ML-PBEsol gives HfZrGe2P2S3 (112) (P4/nmm, tetragonal) a work function of 4.57 eV.
ML-HSE06 gives Fe2TiO5 (ferric titanate) (C2/c, monoclinic) an electronic permittivity of 5.86.
ML-r2SCAN gives a stack with a mixed oxide of vanadium (75%) and boron (25%) between amorphous SiO2 and amorphous HfO2 (remark: a learned potential made the glass; this method failed a lab check; the HfO2 is largely crystalline) a threshold shift of -0.206 V.
ML-r2SCAN gives the (211) surface of AuNb9 (P4/m) a surface energy of 2.35 J/m2.
ML-r2SCAN predicts that Li4Ca3MnAlP5 (P-1, triclinic) has an electronic permittivity of 7.64.
ML-r2SCAN gives La3SbSe2 (C2/m, monoclinic) a formation energy of -2.01 eV/atom.
ML-r2SCAN gives BeInPSe (11-20) (R3m, rhombohedral) an ionization energy of 5.55 eV.
ML-HSE06 predicts that the (10-10) surface of SrO (strontia) (P6_222, hexagonal) (from the bulk band edges) has an ionization energy of 4.09 eV.
ML-r2SCAN gives Nb2In2NiRu7 (C2/m, monoclinic) an estimated band gap of 0.00 eV.
ML-r2SCAN gives YPd4In6 (Pmc21) a formation energy of -0.61 eV/atom.
ML-RPBE predicts that the (11-20) surface of WS2 (P63/mmc) has an adsorption energy of O by RPBE of -0.09 eV.
ML-r2SCAN gives GaHf4N3 (10-10) (P6_3/mmc, hexagonal) a surface energy of 1.89 J/m2.
ML-r²SCAN+U predicts that Ba5SmCo3Ni2O14 (P2/m, monoclinic) has a bulk modulus of 113 GPa.
ML-r²SCAN with HSE06 band edges gives Cs on Ba's site in Ba2SrWO6 (C2/m) (remark: further charges may be stable) a transition level above valence band (0/-1) of 1.15 eV.
ML-r²SCAN with HSE06 band edges gives NbB on BeTe(001) (remark: this method failed a lab check) an electron barrier of 1.96 eV.
ML-r2SCAN gives Li15Mg5In6Ge (101) (C2, monoclinic) a surface energy of 0.71 J/m2.
ML-r²SCAN+rVV10, averaged at 300 K gives Nb2SbO7F (Cmmm, orthorhombic) a mean hole mass of 2.17 mₑ.
ML-HSE06 on a learned potential's paths gives vanadium interstitial migration in Mn3V6S14O7 (P4/mmm, tetragonal) (ion charge: 2, path: the easiest) a migration barrier of 1.31 eV.
ML-r2SCAN gives K3Cr2GaF12 (C2/m, monoclinic) a bulk modulus of 46.7 GPa.
an ML model of a dielectric-dependent hybrid+SOC predicts that the K0.5Ag0.5NbO3–Sr0.5Pb0.5HfO3 heterointerface on Ba0.5Pb0.5SnO3(001) (remark: this method failed a lab check) has a hole barrier from the first layer into the second of -0.40 eV.
ML-r2SCAN predicts that KBaScWO6 (P3m1, trigonal) has a mean electron effective mass of 0.96 m_e.
an ML model of the study of adsorption in HSE06 (starting from r²SCAN+rVV10's structures) predicts that FeCo2 (110) (P4/mmm, tetragonal) has an adsorption energy of O by HSE06 of -0.47 eV.
ML-r2SCAN gives Tl2CrTi2S6 (P-1, triclinic) a hole mass of 1.70 m_e.
ML-r²SCAN+rVV10 with HSE06 band edges predicts that enargite-type Cu3PSe4(010)/orthorhombic TiO2(100) has a valence offset (film less substrate) of 2.91 eV.